Rough figures, taken from calculations and perturbed at random

Compound  Symmetry  System  Method  Remark  Result
alpha-quartz SiO2  P3_221, No. 154  defect pair of Hf substituting for Si and a missing O atom  approximate HSE06  -  (0/-1) charge transition level below the CBM 0.63 eV
m-HfO2  -  defect pair of In substituting for Hf and Sr substituting for Hf  approximate HSE06  the host may rearrange around In_Hf–Sr_Hf(-1)  (-1/-3) charge transition level below the CBM 3.46 eV